Estimated by a model fitted to DFT

At the ML-predicted HSE06 level, a single Br atom replacing C and P substituting for Si on neighbouring sites in 4H-SiC shows a complex binding energy for total charge +2 of 0.61 eV.
At the estimated HSE06 level, Mn on Hf's site next to interstitial C in monoclinic HfO2 shows an energy released by the reaction Mn_Hf(-2) + C_i(0) → Mn_Hf–C_i(-2) of 1.15 eV.
At the ML-HSE06 level, a substitutional cadmium impurity at the tin site paired with an interstitial vanadium atom in tetragonal tin monoxide shows a binding energy of the complex (> 0 is attractive) for Fermi level in the middle of the gap of 1.85 eV.
According to estimated HSE06 hybrid DFT, a pair made of a S dopant on a N site and interstitial vanadium in β-silicon nitride has a binding energy (positive if they attract) (S_N(-1) + vanadium_i(0) → S_N–vanadium_i(-1)) of 1.55 eV.
At the ML-predicted HSE06 level, the Na-on-Al substitution and the Hf_Al substitutional defect on neighbouring sites in wurtzite AlN shows a pair binding energy (Hf_Al(+1) + Na_Al(0) → Hf_Al–Na_Al(+1)) of 0.43 eV.
According to estimated HSE06, the Sb_Sn substitutional defect and La substituting for Sn side by side in tetragonal rutile SnO2 has a binding energy (positive if they attract) (between neutral defects) of 2.69 eV.
At the ML-predicted HSE06 level, the nearest-neighbour pair of Mg on the In sublattice and the Be_In substitutional defect in bixbyite In2O3 shows a binding energy (positive if they attract) (between neutral defects) of 0.93 eV.
At the estimated HSE06 level, S substituting for O as a nearest neighbour of the Zr-on-La substitution in A-type La2O3 shows a binding energy (positive if they attract) (S_O(0) + Zr_La(-1) → S_O–Zr_La(-1)) of 0.79 eV.